PtCoO2 (01-12)/PbCl2 (100) contact by ML-r2SCAN+rVV10 with HSE06 band edges (remark: this method failed a lab check) -> Φ_Bn 1.64 eV
(10-13) ScTiRuO6 surface [P-31c, No. 163], from the bulk band edges by ML-DFT-HSE06 -> VBM depth below vacuum 7.79 eV
ScC3O [Pm-3m, No. 221] by ML-DFT-r2SCAN -> plasma energy ħω_p 5.79 eV
Ti16N21 [C2/m], neutral N vacancy, N-rich by ML-DFT-r2SCAN -> formation energy E_f -0.23 eV
Cu2ZnPtO4 [Cmmm] by ML-DFT-r2SCAN -> CBM effective mass 0.96 mₑ
NpB2SbCl8O2 [P1, No. 1] by ML-r2SCAN+rVV10 -> effective mass (holes) 48 mₑ
1L-PtTe2/IrO2 (110) interface by ML-r2SCAN+rVV10 with HSE06 band edges (remark: this method failed a lab check) -> Φ_Bn 0.81 eV
(100) NBr3 surface [Pnma, No. 62] by ML-r2SCAN+rVV10 -> specific surface energy 0.13 J/m²
ZnCd3Sn4As8 [I-42d] by ML-r2SCAN+rVV10 -> average linear thermal expansion coefficient at 300 K 5.5 ppm/°C
AgZn2InTe4 [I-4, No. 82], Cr on the In site, in the growth limit that most favours this defect by ML-r2SCAN with HSE06 band edges (remark: further charges may be stable) -> E_form (E_F at midgap) 1.12 eV
C15H8ClFO2 [P-1, No. 2] by ML-r2SCAN+rVV10 -> CBM effective mass 6.3 mₑ
Rh3Au2Be [Cmmm] by ML-DFT-r2SCAN -> rigidity modulus 64 GPa
La4N2S3 [C2/c, No. 15], F on the S site by ML-r2SCAN+rVV10 with HSE06 band edges (remark: further charges may be stable) -> trap level E_t − E_v (+1/0) 2.47 eV
C21H15FO2Se [P21] by ML-r2SCAN+rVV10 -> enthalpy of formation -0.09 eV/atom
K2Cu2OTe2 [I4/mmm, No. 139] by ML-DFT-HSE06 -> estimated bandgap 0.00 eV
TiIrO4 [P-42_1m, No. 113] by ML-r2SCAN+rVV10 -> estimated bandgap 0.00 eV
Ba5Y2Bi3Te3Ir2O30 [Pm], (100) surface by ML-DFT-r2SCAN -> specific surface energy 0.75 J/m²
amorphous Sr0.56Si0.44O1.294N0.097 by ML-DFT-r2SCAN (remark: a learned potential made the glass) -> estimated electronic gap counting tail states 3.51 eV
NbH2/diamond (111) by ML-r2SCAN with HSE06 band edges (remark: this method failed a lab check) -> Φ_Bn 4.37 eV
BaMg2As2 (0001) deposited on AsS2 (100) by ML-r2SCAN+rVV10 with HSE06 band edges -> VBM of BaMg2As2 relative to AsS2 0.93 eV
Hf0.4Sn0.6O2 on top of GaN by ML-r2SCAN with hybrid band edges (remark: a learned potential made the glass; this method failed a lab check) -> conduction band offset (Sn0.6Hf0.4O2 relative to GaN) -0.27 eV
Li2Sn(CO3)2 [P4_122, No. 91] by ML-DFT-HSE06 -> estimated bandgap 4.91 eV
LaCuBiSbTeO9 [P-1, No. 2] by ML-DFT-r2SCAN -> enthalpy of formation -1.68 eV/atom
Ga2SbAsSe2 [P3m1, No. 156], neutral missing Se atom, Se-rich growth conditions by ML-DFT-r2SCAN -> formation energy E_f 2.69 eV